Neural-network predictions for known or invented materials (not calculations):

At the ML-r2SCAN+rVV10 level, CdGeAs$_2$(110) [I-42d] on InP(111)A [F-43m], coincidence cell 3 shows an interface dipole of 0.20 eV.
According to ML-r2SCAN+rVV10, P3121 GeO2(10-11) on P21/c NdS2(100) has an interface dipole of 1.13 eV.
According to ML-r2SCAN+rVV10, MnPt(110) [P4/mmm] on Nb$_2$O$_5$(100) [C2/c] has an interface dipole of -0.58 eV.
At the ML-r2SCAN+rVV10 level, Nb(110) [Im-3m] on CaPtO$_3$(010) [Cmcm] shows an interface dipole of -0.16 eV.